Estimates for ideal, clean interfaces

Calculations on P6/mmm ThNi2(10-11) on P63/mmc NiSb(10-10) with ML-estimated r2SCAN+rVV10 yield a work of separation of 2.73 J/m².
With ML-estimated r2SCAN+rVV10, we obtain for I-43d Y2C3(100) on Fm-3m NdSe(100) a work of separation of 1.3 J/m².
Calculations on a cubic LaSn3(111)/trigonal La2O3(0001) junction with ML-estimated r2SCAN+rVV10 (remark: this method failed a lab check: work of separation) yield a work of separation of 0.9 J/m².
With ML-estimated r2SCAN+rVV10, we obtain for P4/nmm PaAs2(001) on P63mc PbI2(0001) (remark: this method failed a lab check: work of separation) a work of separation of 0.33 J/m².
Calculations on Cmc21 Cs2S3(010) on F-43m ZnSe(100) with ML-estimated r2SCAN+rVV10 yield a work of separation of 0.58 J/m².
With ML-estimated r2SCAN+rVV10, we obtain for P4132 Ta3Al2C(100) on Fd-3m Bi2Ru2O7(100) a work of separation of 4.21 J/m².
Calculations on an A15 Cr3Si(110)/fcc Cu(111) junction with ML-estimated r2SCAN+rVV10 yield a work of separation of 3.86 J/m².
Calculations on a cubic ScSb(100)/tetragonal Ta2B(001) junction with ML-estimated r2SCAN+rVV10 yield a work of separation of 3.31 J/m².